ML estimates for known or invented materials (not first-principles results)

compound, space group, case, functional, remark, formation energy with Fermi level in mid gap [eV]
NaSr5Be3Si3IO18, No. 2, "point defect Tb_Sr, in the growth that favours it most", ML-r²SCAN with HSE06 band edges, further charges may be stable, 0.59
orthorhombic dicalcium stannide, -, "point defect H_i, in the growth that favours it most", ML-r²SCAN with HSE06 band edges, further charges may be stable, 0.57
Cd2GeP4, No. 62, "point defect C_P, in the growth that favours it most", ML-r²SCAN with HSE06 band edges, further charges may be stable, 2.15
NbS3 (niobium trisulfide), No. 14, "point defect N_S, in the growth that favours it most", ML-r²SCAN+rVV10 with HSE06 band edges, further charges may be stable, 1.94